Crystal, Space group, Functional, Effective d33 along the optimum direction [pC/N]
Ag2ZnSnTeSe3, "Cm, no. 8", ML-r²SCAN+rVV10 and r²SCAN, 4.4